## monoclinic Tl3MgTm3Se6S [Cc]
ML-r2SCAN+rVV10 shifted to the HSE06 gap results
refractive index along the c axis at 589 nm: 3.0

## orthorhombic Gd2CN3Cl [Cmmm]
ML-r2SCAN shifted to the HSE06 gap results
refractive index along the c axis at 589 nm: 2.3

## Rb2CdBr2Cl2 [I4/mmm]
ML-r2SCAN+rVV10 shifted to the HSE06 gap results
refractive index along the c axis at 589 nm: 1.8

## orthorhombic GaBiO3 [Pna2_1]
ML-r2SCAN shifted to the HSE06 gap results
refractive index along the c axis at 589 nm: 2.3

## orthorhombic GaAgP2N6 [Pbca]
ML-r2SCAN+rVV10 shifted to the HSE06 gap results
refractive index along the c axis at 589 nm: 2.1

## tetragonal IrCu15B16S32 [P-4]
ML-r2SCAN shifted to the HSE06 gap results
refractive index along the c axis at 589 nm: 3.0

## K3Rb3Ga2P4 [P4/nmm]
ML-r2SCAN shifted to the HSE06 gap results
refractive index along the c axis at 589 nm: 2.9

## orthorhombic MgGa2Se4 (magnesium gallium selenide) [Cccm]
ML-r2SCAN+rVV10 shifted to the HSE06 gap results
refractive index along the c axis at 589 nm: 2.8